These calculated values have been blurred a little, so none is exact

compound	system	functional	remark	result
WSe2	H_i, q = +1, bulk 2H	approximate r2SCAN	-	migration barrier (within the (0 0 1) plane) 1.47 eV
Al2O3	+1 state of Cl on O moving with a neighbouring V_O, corundum	approximate HSE06	At the highest saddle the closed shell isn't the lowest electronic state	energy barrier for diffusion (excluding formation) (within the (0 0 1) plane) 5.59 eV